compound	space group	system	method	remark	result
SrSiP₂	P2₁2₁2₁	boron-on-silicon substitution (B(Si))	ML-HSE06	further charges may be stable	(−1/0) level relative to the valence band maximum 0.4 eV
BaMnS₂	P4/nmm	nitrogen-on-sulfur substitution (N(S))	ML-r²SCAN with HSE06 band edges	further charges may be stable	(0/+1) level relative to the valence band maximum 0.6 eV
BaCuZnF₇(010) surface	P2₁/c	-	ML-r2SCAN	-	ionization potential (IP) 8.3 eV
amorphous Hf62Lu21Mo17 oxide	-	-	ML-r2SCAN	a learned potential made the glass	zero-frequency dielectric constant 18
SrIn2GeO6	P21/c	(11-1) surface, from the bulk band edges	ML-HSE06	-	ionization potential (IP) 7.2 eV
P-62m CaAgAs(10-10) on Pnma SrV2O6(001), fit 2	-	-	ML-r²SCAN+rVV10 with HSE06 band edges	-	band offset VBM(CaAgAs) − VBM(SrV₂O₆) 4.0 eV
Cu with Au in solid solution (650 K)	-	-	ML-r2SCAN	-	Gibbs energy of GB segregation -0.3 eV
Ca₂ZrCeSi₂O₁₀	P1̄	-	ML-HSE06	-	estimated VBM–CBM gap 4.0 eV
NdBi₂O₄Cl(001) surface	P4/mmm	-	ML-r2SCAN	-	γ_surf 0.4 J/m²
Cd₀.₁₂₅Zn₀.₈₇₅Se/Zn₀.₅₆₂₅Mg₀.₄₃₇₅S₀.₁₈₇₅Se₀.₈₁₂₅ interface, (110) orientation, at the in-plane lattice constant of CdTe	-	-	ML-HSE06 with spin–orbit coupling	this method failed a lab check	band offset VBM(Zn₀.₈₇₅Cd₀.₁₂₅Se) − VBM(Zn₀.₅₆₂₅Mg₀.₄₃₇₅S₀.₁₈₇₅Se₀.₈₁₂₅) 0.4 eV
Al3Fe7SnPt	P2	(10-1) surface	ML-r2SCAN	-	workfunction 4.4 eV
NiPd12Pt12Cu7	Pm-3m	(111) surface	ML-BEEF-vdW, on RPBE's structures	-	BEEF-vdW sulfur adsorption energy E_ads -1.7 eV
Na₃GdMn₃O₃(PO₄)₃	P6₃/m	-	ML-r²SCAN+U	-	effective mass of holes 5 m_0
Ti3B4	Immm	-	ML-r2SCAN	-	mean linear CTE at room temperature 5 ppm/K
Re₃Se₄F(001) surface	P1̄	-	ML-r²SCAN+rVV10	-	ionization potential (IP) 6.1 eV
LaMoO4F	P21/c	-	ML-r2SCAN	-	electron effective mass m* 5 m_0
AgMn₂AlSe₄	I4̄2m	-	ML-r2SCAN	-	mean κ_lat at room temperature with no phonon–isotope scattering (r2SCAN phonon BTE) 2.0 W/(m K)
Ge₂SeO	Pnma	-	ML-HSE06	-	estimated VBM–CBM gap 1.7 eV
a-Si₂₆.₇Mg₁₇O₂₈.₁N₂₈.₁	-	-	ML-r2SCAN	a learned potential made the glass	zero-frequency dielectric constant 9
Tm₃Pt₃Ga₈(011) surface	Immm	-	ML-r2SCAN	-	γ_surf 1.3 J/m²
amorphous hafnium aluminum oxide (Hf₀.₆₅Al₀.₃₅O₁.₈₂₅)	-	-	ML-r²SCAN+rVV10	a learned potential made the glass	formation energy per atom -3.6 eV/atom
Nd₂ThSi₄(101) surface	Immm	-	ML-r2SCAN	-	Ead of O using r²SCAN -2.3 eV
La₂MgAg₃	P3̄m1	-	ML-r2SCAN	-	intraband plasma energy at the r2SCAN level 3.0 eV
In₀.₂₅Al₀.₄₃₇₅Ga₀.₃₁₂₅N/In₀.₀₆₂₅Al₀.₃₇₅Ga₀.₅₆₂₅N interface, (0001) orientation, at the in-plane lattice constant of AlN	-	-	ML-HSE06 with spin–orbit coupling	this method failed a lab check	band offset CBM(In₀.₀₆₂₅Al₀.₃₇₅Ga₀.₅₆₂₅N) − CBM(In₀.₂₅Al₀.₄₃₇₅Ga₀.₃₁₂₅N) 0.5 eV